Machine-learning estimates, not calculations

* 4H-SiC (P63mc), La on Si's site next to O on C's site: surrogate hybrid DFT (HSE06) (remark: shallow levels aren't counted) (+/0) level relative to the valence band maximum 2.58 eV